{"compound": "BaMn2GeO6", "space_group": "R3m, rhombohedral", "method": "ML-r²SCANh", "ε_inf": 4.5}
{"compound": "NaSmUO5", "space_group": "P-1, triclinic", "method": "ML-DFT-r2SCAN", "ε_inf": 4.0}
{"compound": "Tl2SiTe3", "space_group": "P2_1/c, monoclinic", "method": "ML-DFT-HSE06", "ε_inf": 10}
{"compound": "GeV2O7", "space_group": "Pa-3, cubic", "method": "ML-DFT-r2SCAN", "ε_inf": 3.9}
{"compound": "BaCaTi2N4", "space_group": "P4mm, tetragonal", "method": "ML-DFT-r2SCAN", "ε_inf": 7.6}
{"compound": "BaGeTe2", "space_group": "C2/c, monoclinic", "method": "ML-r²SCAN and r²SCAN+rVV10", "ε_inf": 8}
{"compound": "KNa2LiBr4", "space_group": "C2/m, monoclinic", "method": "ML-DFT-r2SCAN", "r2SCAN-calculated ε_inf": 2.7}
{"compound": "TiS2", "space_group": "P63mc", "method": "ML-DFT-HSE06", "ε_inf": 12}